Surrogate-model predictions

Compound, Theory, Remark, Work of separation [J/m^2]
orthorhombic In4Se3(010)/cubic RbAu(100) junction, surrogate r2SCAN+rVV10, -, 0.46
hexagonal Cr2AlC(0001)/hexagonal CdS(11-20) junction, surrogate r2SCAN+rVV10, this method failed a lab check: work of separation, 2.4
tetragonal PbTiO3(100)/tetragonal NdOBr(001) junction, surrogate r2SCAN+rVV10, -, 0.5
rhombohedral Pt3Te4(0001)/trigonal ZrTe2(0001) junction, surrogate r2SCAN+rVV10, -, 0.44